Machine-learning estimates, not calculations

Task: estimate the ML-r²SCAN+rVV10 result for the Re(0001)/scheelite-structured SrMoO4(001) interface (remark: this method failed a lab check: a work of adhesion's change between two substrates).
Answer: work of separation 0.9 J/m²